## strontium titanate/yttrium indium oxide heterojunction, (001) orientation, at the in-plane lattice constant of LaAl₀.₂₅In₀.₇₅O₃
an ML model of a dielectric-dependent hybrid + SOC results
remark: this method failed a lab check
VBO (first layer relative to the second layer): 0.34 eV

## sodium tantalate/lanthanum aluminate heterojunction, (001) orientation, at the in-plane lattice constant of SrTiO₃
an ML model of a dielectric-dependent hybrid + SOC results
remark: this method failed a lab check
VBO (first layer relative to the second layer): -0.31 eV

## SrₓPb₁₋ₓSnO₃ (x = 0.5)/strontium stannate heterojunction, (001) orientation, at the in-plane lattice constant of BaSnO₃
an ML model of a dielectric-dependent hybrid + SOC results
remark: this method failed a lab check
VBO (first layer relative to the second layer): 0.95 eV

## BaₓPb₁₋ₓTiO₃ (x = 0.5)/KTaₓNb₁₋ₓO₃ (x = 0.5) heterojunction, (001) orientation, at the in-plane lattice constant of La₀.₅Bi₀.₅Al₀.₂₅Sc₀.₇₅O₃
an ML model of a dielectric-dependent hybrid + SOC results
remark: this method failed a lab check
VBO (first layer relative to the second layer): 0.89 eV

## KNbO3/Sr0.5Pb0.5Zr0.75Ti0.25O3 on LaScO3(001)
an ML model of a dielectric-dependent hybrid + SOC results
remark: this method failed a lab check
VBO (first layer relative to the second layer): -0.70 eV

## LaₓBi₁₋ₓScO₃ (x = 0.5)/lanthanum gallate heterojunction, (001) orientation, at the in-plane lattice constant of SmScO₃
an ML model of a dielectric-dependent hybrid + SOC results
remark: this method failed a lab check
VBO (first layer relative to the second layer): 0.84 eV

## K₀.₅Ag₀.₅Ta₀.₇₅Nb₀.₂₅O₃/SrSnₓTi₁₋ₓO₃ (x = 0.25) heterojunction, (001) orientation, at the in-plane lattice constant of PrScO₃
an ML model of a dielectric-dependent hybrid + SOC results
remark: this method failed a lab check
VBO (first layer relative to the second layer): 0.18 eV

## NaₓAg₁₋ₓTaO₃ (x = 0.5)/BaTiₓGe₁₋ₓO₃ (x = 0.75) heterojunction, (001) orientation, at the in-plane lattice constant of PbTiO₃
an ML model of a dielectric-dependent hybrid + SOC results
remark: this method failed a lab check
VBO (first layer relative to the second layer): 0.21 eV

## La0.5Y0.5ScO3/Ba0.5Sr0.5HfO3 on La0.5Bi0.5Al0.75Sc0.25O3(001)
an ML model of a dielectric-dependent hybrid + SOC results
remark: this method failed a lab check
VBO (first layer relative to the second layer): 0.50 eV

## β-(AlₓIn₁₋ₓ)₂O₃ (x = 0.75)/β-(AlₓGa₁₋ₓ)₂O₃ (x = 0.25) heterojunction, (001) orientation, at the in-plane lattice constant of β-Al₁.₂₅In₀.₅Ga₀.₂₅O₃
an ML model of a dielectric-dependent hybrid + SOC results
remark: this method failed a lab check
VBO (first layer relative to the second layer): -0.33 eV

## CaₓPb₁₋ₓHfO₃ (x = 0.5)/lead metastannate heterojunction, (001) orientation, at the in-plane lattice constant of KTaO₃
an ML model of a dielectric-dependent hybrid + SOC results
remark: this method failed a lab check
VBO (first layer relative to the second layer): 0.56 eV

## K₀.₅Na₀.₅Ta₀.₇₅Nb₀.₂₅O₃/strontium titanate heterojunction, (001) orientation, at the in-plane lattice constant of KNbO₃
an ML model of a dielectric-dependent hybrid + SOC results
remark: this method failed a lab check
VBO (first layer relative to the second layer): -0.32 eV

## potassium tantalate/LaAlₓY₁₋ₓO₃ (x = 0.75) heterojunction, (001) orientation, at the in-plane lattice constant of Ba₀.₅Ca₀.₅Hf₀.₇₅Ge₀.₂₅O₃
an ML model of a dielectric-dependent hybrid + SOC results
remark: this method failed a lab check
VBO (first layer relative to the second layer): -0.04 eV

## potassium niobate/KₓNa₁₋ₓSbO₃ (x = 0.5) heterojunction, (001) orientation, at the in-plane lattice constant of KTa₀.₅Sb₀.₅O₃
an ML model of a dielectric-dependent hybrid + SOC results
remark: this method failed a lab check
VBO (first layer relative to the second layer): 0.49 eV

## LaScO3/BaSn0.25Ti0.75O3 on Ba0.5Pb0.5SnO3(001)
an ML model of a dielectric-dependent hybrid + SOC results
remark: this method failed a lab check
VBO (first layer relative to the second layer): -0.12 eV

## lead zirconate/Sr₀.₅Pb₀.₅Hf₀.₇₅Ti₀.₂₅O₃ heterojunction, (001) orientation, at the in-plane lattice constant of PbZr₀.₇₅Ti₀.₂₅O₃
an ML model of a dielectric-dependent hybrid + SOC results
remark: this method failed a lab check
VBO (first layer relative to the second layer): 0.06 eV